{"formula": "triclinic Ca2WN3", "sg": "P-1", "xc": "ML-DFT (r2SCAN)", "highest longitudinal-optic mode frequency at the Brillouin zone centre [cm-1]": 922}
{"formula": "monoclinic KIn6GaS10", "sg": "C2/m", "xc": "ML-DFT (r2SCAN)", "lattice vibrational free energy at 298 K [meV/atom]": -24}
{"formula": "tetragonal Ba3LaZr2B4Rh10", "sg": "P4/mbm", "xc": "ML-DFT (r2SCAN)", "opaque-surface solar absorptance α_sol [%]": 48.3}
{"formula": "monoclinic LaMgCuIn", "sg": "P2_1/c", "xc": "ML-DFT (r2SCAN)", "ρ0 × λ [×10⁻¹⁶ Ω m²]": 24.6}
{"formula": "RbNdW2O8", "sg": "C2/m", "xc": "ML-DFT (r2SCAN)", "lattice vibrational free energy at 298 K [meV/atom]": 34}
{"formula": "triclinic PdO10", "sg": "P-1", "xc": "ML-r2SCAN+rVV10", "DOS effective mass md* of the conduction band [m₀]": 7.2}
{"formula": "tetragonal Ti2MnRh2PtAl2", "sg": "P-4m2", "xc": "ML-DFT (r2SCAN)", "speed of longitudinal sound waves [km s⁻¹]": 6.13}
{"formula": "PdAg3", "sg": "Pm-3n", "xc": "ML-DFT (r2SCAN)", "unscreened Drude plasma energy [eV]": 6.90}
{"formula": "hexagonal Zr6Ga2Al", "sg": "P-62m", "xc": "ML-DFT (r2SCAN)", "imaginary part of the interband dielectric function at 3 eV": 12.7}
{"formula": "monoclinic MoNiPt", "sg": "Cm", "xc": "ML-DFT (r2SCAN)", "atomisation energy per atom including spin-orbit effects [eV atom⁻¹]": 5.37}
{"formula": "tetragonal ZnInFe2Co2Pt6", "sg": "P-4m2", "xc": "ML-DFT (r2SCAN)", "min. plasma freq. [eV]": 4.91}
{"formula": "ScBe4SiPt6W", "sg": "I-4m2", "xc": "ML-DFT (r2SCAN)", "opaque-surface solar absorptance α_sol [%]": 43.1}